Surrogate-model predictions

According to estimated r2SCAN+rVV10, Fm-3m HfB12(110) on Fd-3m Bi2Sn2O7(110) (remark: this method failed a lab check: work of separation) has a work of separation W_sep of 2.33 J/m^2. At the estimated r2SCAN+rVV10 level, the NiB(111)/tetragonal PbTiO3(100) interface (remark: this method failed a lab check: work of separation) shows a work of separation W_sep of 1.29 J/m^2.